Within ML-r2SCAN+rVV10, BaLiSb (P63/mmc) is found to have an estimated band gap of 1.03 eV. Within ML-r2SCAN+rVV10, a-SiAlON (26.8 at.% Si, 10.4 at.% Al, 49.6 at.% O and 13.2 at.% N) (remark: a learned potential made the glass) is found to have a Young's modulus of 115 GPa. orthorhombic AlSr2SbTe6 (Aea2) was studied in ML-r2SCAN, where its mean electron mass equals 0.49 electron masses. Within ML-HSE06, Ti3Tl2Sn3O10 (P212121) is found to have an estimated band gap of 2.21 eV.